* glassy Te₄₁Si₆S₅₃: an ML model of a learned potential density 3.85 g/cm³
* Al2Sn(BO3)2F2 in I41/amd, Cl on O's site: ML-r²SCAN with HSE06 band edges (remark: further charges may be stable) transition level above valence band (0/-1) 3.82 eV
* Sb(0001)/polar orthorhombic hafnia-type ZrO₂(210): ML-r²SCAN+rVV10 (remark: this method failed a lab check) work of separation 0.47 J/m²
* bilayer HfSe3: ML-r²SCAN+rVV10 (remark: this method failed a lab check) work of separation 0.339 J/m²
* FeLa₂Te₄ in P2₁: ML-r2SCAN energy of formation -1.34 eV/atom
* glassy Hf₀.₆Si₀.₁₆Y₀.₁₃Li₀.₁₁O₁.₅₉N₀.₁₂: ML-r²SCAN+rVV10 (remark: a learned potential made the glass) Young's modulus 126 GPa
* Pt₃Sn(111)/CaO(001): ML-r²SCAN+rVV10 with HSE06 band edges electron barrier 3.01 eV
* SnPdMo in P6₃/mmc: ML-r2SCAN predicted band gap 0.00 eV
* Nb₂Rb₂SeTe₃ in P3m1: ML-HSE06 predicted band gap 0.95 eV
* LiEuYS3 in C2/m, (001) surface: ML-r²SCAN+rVV10 work function 2.66 eV
* a-SiO₂/(Te,La)Ox/a-HfO₂ (Te:La = 75:25 in the interlayer): ML-r2SCAN (remark: a learned potential made the glass; this method failed a lab check; the HfO2 is largely crystalline) threshold shift -0.728 V
* ZrGeSeS3 in Cmc21: ML-r²SCAN+rVV10 mean electron mass 0.69 m_e